## Cs₅Rb₃Co₂PdSe₁₀ in P-4, no. 81, at 300 K
ML-r2SCAN results
lattice contribution to thermal conductivity in the isotopically pure limit: 0.34 W m-1 K-1

## inverse spinel MgIn₂S₄ in Imma, no. 74, at 300 K
ML-r2SCAN results
lattice contribution to thermal conductivity in the isotopically pure limit: 6.9 W m-1 K-1

## CoInCrO4 in Imma, at 300 K
ML-r2SCAN+U results
lattice contribution to thermal conductivity in the isotopically pure limit: 21.4 W m-1 K-1

## Y₃Ga₂AsSe₇ in I4₁32, no. 214, at 300 K
ML-r2SCAN results
lattice contribution to thermal conductivity in the isotopically pure limit: 1.22 W m-1 K-1

## strontium titanium manganese oxide (SrTi₃Mn₃O₉) in Pnma, no. 62, at 300 K
ML-r2SCAN+U results
lattice contribution to thermal conductivity in the isotopically pure limit: 3.08 W m-1 K-1

## GdOBr in P4/nmm, no. 129
ML-r2SCAN+rVV10 results
average LTC at room temperature excluding isotope scattering, from r2SCAN Boltzmann transport calculations: 6.4 W m-1 K-1

## MgBeSi2P4 in I-4
ML-r2SCAN results
average LTC at room temperature excluding isotope scattering, from r2SCAN Boltzmann transport calculations: 38 W m-1 K-1

## Ga5As5PdS7 in Cm, temperature: 300
ML-r2SCAN results
average LTC at room temperature excluding isotope scattering, from r2SCAN Boltzmann transport calculations: 6.5 W m-1 K-1

## Sr₂Tl₂InBS₈ in Cmcm, no. 63
ML-r2SCAN+rVV10 results
average LTC at room temperature excluding isotope scattering, from r2SCAN Boltzmann transport calculations: 0.61 W m-1 K-1

## iron gallium oxide (FeGaO₃) in R-3c, no. 167, at 300 K
ML-r2SCAN+U results
lattice contribution to thermal conductivity in the isotopically pure limit: 11.4 W m-1 K-1

## PtMn(PO4)2 in P-3, at 300 K
ML-r2SCAN+U results
lattice contribution to thermal conductivity in the isotopically pure limit: 9.9 W m-1 K-1

## C₁₀H₁₃NO₄ in P-1, no. 2
ML-r2SCAN results
average LTC at room temperature excluding isotope scattering, from r2SCAN Boltzmann transport calculations: 1.60 W m-1 K-1